Calculated results with some random noise added

m-ZrO₂, vacant oxygen site complexed with a chlorine dopant on an oxygen site | approximate HSE | binding energy (positive if they attract) (between neutral defects) 0.2 eV